Surrogate-model predictions

With estimated HSE06, we obtain for the scandium-tungsten pair (Sc_Si–W_C) in 4H-SiC a binding energy (positive if they attract) (Sc_Si(-1) + W_C(+2) → Sc_Si–W_C(+1)) of 1.66 eV.
With estimated HSE06, we obtain for the bromine-strontium pair (Br_O–Sr_Hf) in ordered Hf₀.₅Zr₀.₅O₂ [Pc, no. 7] (long-range-ordered alloy) a binding energy (positive if they attract) (Br_O(+1) + Sr_Hf(-2) → Br_O–Sr_Hf(-1)) of 0.73 eV.
With estimated HSE06, we obtain for the rhenium-sodium pair (Re_W–Naᵢ) in 2H-WSe₂ a binding energy (positive if they attract) (between neutral defects) of 0.44 eV.
With estimated HSE06, we obtain for In on Ga's site next to interstitial Na in zinc-blende GaAs [F-43m] a binding energy (positive if they attract) (between neutral defects) of 0.04 eV.
With surrogate HSE06, we obtain for the tin-cobalt pair (Sn_Hf–Coᵢ) in monoclinic HfO₂ a binding energy (positive if they attract) (Sn_Hf(-1) + Co_i(0) → Sn_Hf–Co_i(-1)) of 0.72 eV.
Calculations on interstitial Cu next to interstitial O in C [Fd-3m] with surrogate HSE06 yield a binding energy (positive if they attract) (Fermi level at the valence band's top) of 1.04 eV.
With ML-predicted HSE06, we obtain for the cadmium-fluorine pair (Cd_In–Fᵢ) in bixbyite In₂O₃ a binding energy (positive if they attract) (between neutral defects) of 0.45 eV.
Calculations on the iodine-phosphorus pair (I_O–P_Ga) in β-Ga₂O₃ with ML-predicted HSE06 yield a binding energy (positive if they attract) (between neutral defects) of 0.7 eV.
Calculations on In on Al's site next to Mn on Al's site in wurtzite AlN [P63mc] with ML-predicted HSE06 yield a binding energy (positive if they attract) (Fermi level at the valence band's top) of 0.02 eV.
Calculations on the gallium-sodium pair (Gaᵢ–Naᵢ) in indium gallium zinc oxide InGaZnO₄ [P2/m, no. 10] (long-range-ordered alloy) with ML-estimated HSE06 yield a binding energy (positive if they attract) (Ga_i(+1) + Na_i(+1) → Ga_i–Na_i(+2)) of -0.21 eV.
With ML-estimated HSE06, we obtain for the lithium-vacancy pair (Li_Sr–v_Ti) in antiferrodistortive SrTiO₃ a binding energy (positive if they attract) (Fermi level at the host's own trapped hole's level) of 0.5 eV.
Calculations on the rhenium-zirconium pair (Re_Al–Zr_Al) in alpha-Al₂O₃ with estimated HSE06 yield a binding energy (positive if they attract) (Re_Al(0) + Zr_Al(0) → Re_Al–Zr_Al(0)) of 1.26 eV.